Estimates for ideal, clean interfaces

Task: estimate the estimated r2SCAN+rVV10 result for hexagonal AlB2 (0001) covered by cubic VN (100).
Answer: W_sep 1.76 J m⁻²

Q: What does estimated r2SCAN+rVV10 give for hexagonal BeO (11-20) covered by CrB-type TaB (010) (remark: this method failed a lab check: work of separation)?
A: The W_sep is 2.49 J m⁻².

Q: What does estimated r2SCAN+rVV10 give for tetragonal FePt (101) covered by cubic Mo3Ge (111)?
A: The W_sep is 3.73 J m⁻².

Task: estimate the estimated r2SCAN+rVV10 result for B2 HoRh (111) covered by hexagonal YGa2 (11-20).
Answer: W_sep 3 J m⁻²